Formula & Theory & Interface energy [J/m²] \\
\hline
InGaP$_{2}$ (110)–Ti$_{3}$Au interface & ML-DFT (r2SCAN) & -0.39 \\
ZnO (0001)–ScNi$_{5}$ interface & ML-DFT (r2SCAN) & -1.66 \\